Crystal & Symmetry & Functional & C$_{44}$ [GPa] \\
\hline
Ca$_2$Ni$_3$GaGe$_4$ & P1, No. 1 & ML-r²SCAN & 44.9 \\
PrPd3Sb2 & C2/m & ML-r²SCAN & 35.7 \\
Y$_6$Mg$_{11}$Ga$_2$Fe$_{48}$Pt$_{10}$ & R3m, No. 160 & ML-r²SCAN & 49.9 \\
Fe$_5$Ge$_2$O$_{12}$ & C2/m, No. 12 & ML-r²SCAN & 77.6 \\
Li$_3$TaO$_4$ & Pmn2$_1$, No. 31 & ML-r²SCAN & 35.4 \\
Sr$_5$Sb$_3$ & P6$_3$/mcm, No. 193 & ML-r2SCAN+rVV10 & 21.7 \\
FeSb$_4$O$_{10}$ & C2/m, No. 12 & ML-r2SCAN+U & 72.4 \\
ScPd$_9$Al$_2$ & P4/mmm, No. 123 & ML-r²SCAN & 86.0 \\